Machine-learning estimates, not calculations

a film of Pt₂Si(100) (I4/mmm) on Ti₃InN(100) (Pm-3m) was studied in estimated r2SCAN+rVV10, where its work of separation equals 3.38 J/m².
Within estimated r2SCAN+rVV10, a film of Ir₂P(110) (Fm-3m) on Fe(110) (Im-3m) is found to have a work of separation of 4.82 J/m².